Output of a DFT surrogate (not calculations):

1. Bi1 C4 Ti8 (space group P3m1): ML-r²SCAN resistivity ρ at 300 K 57 uOhm cm
2. As2 Ba1 Rh2 (space group P3m1): ML-r²SCAN resistivity ρ at 300 K 48 uOhm cm
3. B2 C3 N9 O6 Ti20 (space group P6̄m2): ML-r²SCAN resistivity ρ at 300 K 47 uOhm cm
4. Ca12 Co4 Si6 Zn9 (space group Pmm2): ML-PBEsol resistivity ρ at 300 K 78 uOhm cm
5. Cr1 Nb1 Si1 (space group P6̄2m): ML-r²SCAN resistivity ρ at 300 K 91 uOhm cm
6. Ca1 In2 Zn3 (space group Cmcm): ML-r²SCAN resistivity ρ at 300 K 25.4 uOhm cm
7. Ba1 Ge3 Ir1 (space group I4mm): ML-r²SCAN resistivity ρ at 300 K 28.2 uOhm cm
8. HfIr3 (space group Pm-3m): ML-r²SCAN resistivity ρ at 300 K 10.6 uOhm cm
9. Ga4 Ru3 V2 Y6 (space group Fmm2): ML-PBEsol resistivity ρ at 300 K 159 uOhm cm
10. Ge3 Sc1 (space group I4/mmm): ML-r²SCAN resistivity ρ at 300 K 26.5 uOhm cm
11. Ir7 La3 Ta3 Ti5 Zr1 (space group P4/mmm): ML-r²SCAN resistivity ρ at 300 K 44.2 uOhm cm
12. NiMnS3 (space group R-3): ML-r²SCAN resistivity ρ at 300 K 85 uOhm cm
13. YRhSi (space group P4/nmm): ML-PBEsol + spin-orbit coupling resistivity ρ at 300 K 35.7 uOhm cm
14. Al1 N1 Ti2 (space group P6₃/mmc): ML-PBEsol resistivity ρ at 300 K 17.3 uOhm cm
15. Fe1 N4 Sc6 (space group R3̄): ML-r²SCAN resistivity ρ at 300 K 48 uOhm cm
16. Hf15Al2Ga4N9 (space group Pmmm): ML-r²SCAN resistivity ρ at 300 K 42.0 uOhm cm
17. Al14 Fe6 Pa9 Pd6 Zr1 (space group Amm2): ML-r²SCAN resistivity ρ at 300 K 120 uOhm cm
18. Al3 Li3 Pm1 Sc6 Si3 (space group P4): ML-r²SCAN resistivity ρ at 300 K 68 uOhm cm
19. Ba1 Cu1 (space group P3m1): ML-r²SCAN resistivity ρ at 300 K 33.2 uOhm cm
20. Ge2 H1 Mg4 (space group C2/m): ML-r²SCAN resistivity ρ at 300 K 34.1 uOhm cm
21. Ag1 Pd1 Y1 (space group Cmcm): ML-PBEsol resistivity ρ at 300 K 16.6 uOhm cm
22. K2Li3Bi3Ir3Pt3 (space group Cmm2): ML-r²SCAN resistivity ρ at 300 K 43.4 uOhm cm
23. Am1 Ce2 N3 (space group Immm): ML-r²SCAN resistivity ρ at 300 K 66 uOhm cm
24. Ba2Ni2Zn (space group Immm): ML-r²SCAN resistivity ρ at 300 K 54 uOhm cm